These calculated values have been blurred a little, so none is exact

Task: estimate the approximate DFT-HSE06 result for a nearest-neighbor N_{O}–N_{O} pair in ferroelectric orthorhombic hafnium(IV) oxide.
Answer: transition level above valence band (+3/+2) 2.44 eV

Task: estimate the approximate DFT-HSE06 result for F on O's site next to Sr on Zr's site in monoclinic ZrO2 [P21/c] (remark: the host may rearrange around Sr_Zr(0)).
Answer: binding energy (positive if they attract) (between neutral defects) 3.99 eV